Estimated by a model fitted to DFT

When a S atom occupying an O lattice site neighboring a Sn atom occupying an In lattice site (S(O)–Sn(In)) in c-diindium trioxide is calculated with surrogate HSE06 hybrid DFT, the E_b for (S(O)-Sn(In))^{•••} formed from S(O)^{••} + Sn(In)^{•} (positive = bound) is -0.85 eV. When a F atom occupying a N lattice site neighboring a Ni interstitial defect (F(N)–Ni(i)) in wurtzite gallium mononitride is calculated with surrogate HSE06 hybrid DFT, the E_b for (F(N)-Ni(i))^{×} formed from F(N)^{×} + Ni(i)^{×} (positive = bound) is 0.75 eV. When Sn on C's site next to interstitial Cr in C (space group Fd-3m) is calculated with surrogate HSE06 hybrid DFT, the E_b for (Sn(C)-Cr(i))^{••} formed from Sn(C)^{×} + Cr(i)^{••} (positive = bound) is 0.77 eV. We ran surrogate HSE06 hybrid DFT on a C atom occupying a Ge lattice site neighboring an O interstitial defect (C(Ge)–O(i)) in zinc-blende SiGe (compositionally ordered alloy) and found that its E_b for (C(Ge)-O(i))^{×} formed from C(Ge)^{×} + O(i)^{×} (positive = bound) is 0.65 eV. When a Cd atom occupying a Si lattice site neighboring a Ga atom occupying a N lattice site (Cd(Si)–Ga(N)) in β-trisilicon tetranitride is calculated with estimated HSE06 hybrid DFT, the E_b for (Cd(Si)-Ga(N))^{••} formed from Cd(Si)^{×} + Ga(N)^{••} (positive = bound) is 4.48 eV. We ran surrogate HSE06 hybrid DFT on a Te atom occupying an O lattice site neighboring a Ni interstitial defect (Te(O)–Ni(i)) in argutite (germanium(IV) oxide) and found that its E_b for (Te(O)-Ni(i))^{••} formed from Te(O)^{×} + Ni(i)^{••} (positive = bound) is 0.54 eV. When S on Si's site next to interstitial Co in diamond cubic Si (space group Fd-3m) is calculated with surrogate HSE06 hybrid DFT, the E_b for p-type limit, E_F = E_v (positive = bound) is -0.55 eV. We ran ML-HSE06 hybrid DFT on a B atom occupying a C lattice site neighboring a Cu atom occupying a Si lattice site (B(C)–Cu(Si)) in 4H-carborundum and found that its E_b for (B(C)-Cu(Si))^{×} formed from B(C)^{×} + Cu(Si)^{×} (positive = bound) is 1.55 eV. We ran estimated HSE06 hybrid DFT on a F interstitial defect neighboring an O interstitial (F(i)–O(i)) in low quartz (silicon(IV) oxide) and found that its E_b for p-type limit, E_F = E_v (positive = bound) is 0.52 eV. When a Sn atom occupying a Ti lattice site neighboring a H interstitial defect (Sn(Ti)–H(i)) in anatase titanium(IV) oxide (space group I41/amd) is calculated with surrogate HSE06 hybrid DFT, the E_b for neutral defects (positive = bound) is 0.01 eV. We ran ML-HSE06 hybrid DFT on a Li atom occupying a Zr lattice site neighboring a Ni interstitial defect (Li(Zr)–Ni(i)) in m-zirconium(IV) oxide and found that its E_b for (Li(Zr)-Ni(i))^{×} formed from Li(Zr)′′ + Ni(i)^{••} (positive = bound) is 2.92 eV. We ran ML-predicted HSE06 hybrid DFT on a Br atom occupying an O lattice site neighboring a Li interstitial defect (Br(O)–Li(i)) in m-hafnium(IV) oxide and found that its E_b for neutral defects (positive = bound) is 0.84 eV. We ran ML-predicted HSE06 hybrid DFT on a Si atom occupying a B lattice site neighboring a F interstitial defect (Si(B)–F(i)) in h-boron nitride and found that its E_b for (Si(B)-F(i))^{×} formed from Si(B)^{•} + F(i)′ (positive = bound) is 2.04 eV. When a Ba atom occupying a Ga lattice site neighboring a Sr atom occupying a Ga lattice site (Ba(Ga)–Sr(Ga)) in 3C-gallium monophosphide is calculated with ML-estimated HSE06 hybrid DFT, the E_b for (Ba(Ga)-Sr(Ga))^{•} formed from Ba(Ga)^{•} + Sr(Ga)^{×} (positive = bound) is 0.66 eV. When a Re atom occupying a Cu lattice site neighboring a vacant O site (Re(Cu)–Va(O)) in cuprite red copper oxide is calculated with surrogate HSE06 hybrid DFT, the E_b for (Re(Cu)-Va(O))^{••} formed from Re(Cu)^{••} + Va(O)^{×} (positive = bound) is 0.08 eV. When Sb on Al's site next to a vacancy of O in alpha-Al2O3 (space group R-3c) is calculated with ML-HSE06 hybrid DFT, the E_b for (Sb(Al)-Va(O))^{×} formed from Sb(Al)^{×} + Va(O)^{×} (positive = bound) is 2 eV. We ran estimated HSE06 hybrid DFT on a Mo atom occupying a Ga lattice site neighboring a Na interstitial defect (Mo(Ga)–Na(i)) in monoclinic gallium sesquioxide and found that its E_b for neutral defects (positive = bound) is 0.09 eV. When an As atom occupying an O lattice site neighboring a Li interstitial defect (As(O)–Li(i)) in alpha-beryllium monoxide is calculated with ML-predicted HSE06 hybrid DFT, the E_b for n-type limit, E_F = E_c (positive = bound) is 0.41 eV. We ran ML-estimated HSE06 hybrid DFT on a Ta atom occupying an In lattice site neighboring a Zn atom occupying an In lattice site (Ta(In)–Zn(In)) in zinc-blende indium monophosphide (space group F-43m) and found that its E_b for (Ta(In)-Zn(In))^{×} formed from Ta(In)^{•} + Zn(In)′ (positive = bound) is 0.32 eV. We ran estimated HSE06 hybrid DFT on a nitrogen divacancy (Va(N)–Va(N)) in w-aluminium nitride and found that its E_b for n-type limit, E_F = E_c (positive = bound) is 0.53 eV. We ran ML-estimated HSE06 hybrid DFT on a Be atom occupying a Zr lattice site neighboring a Re atom occupying a Zr lattice site (Be(Zr)–Re(Zr)) in zircon (ZrSiO4) and found that its E_b for (Be(Zr)-Re(Zr))^{•} formed from Be(Zr)′′ + Re(Zr)^{•••} (positive = bound) is 1.96 eV. When a Mg atom occupying a B lattice site neighboring a H interstitial defect (Mg(B)–H(i)) in zinc-blende boron monoarsenide is calculated with ML-estimated HSE06 hybrid DFT, the E_b for E_F = E_v + E_g/2 (positive = bound) is 1.01 eV. When a Ca atom occupying an In lattice site neighboring a Co interstitial defect (Ca(In)–Co(i)) in CuAu-I ordered InGaAs2 (space group P-4m2) (compositionally ordered alloy) is calculated with surrogate HSE06 hybrid DFT, the E_b for (Ca(In)-Co(i))^{×} formed from Ca(In)′ + Co(i)^{•} (positive = bound) is 0.5 eV. We ran surrogate HSE06 hybrid DFT on a Li atom occupying a Hf lattice site neighboring a K interstitial defect (Li(Hf)–K(i)) in hafnium zirconate (HfZrO4) (space group Pc) (compositionally ordered alloy) and found that its E_b for Fermi level at the host's own trapped hole's level (positive = bound) is 0.72 eV.